Machine-learning estimates, not calculations

estimated HSE06 run on monoclinic hafnium oxide, Ca incorporated on the Hf sublattice complexed with interstitial Be (remark: shallow levels aren't counted) finished: (0/2-) defect level above the top of the valence band = 4.9 eV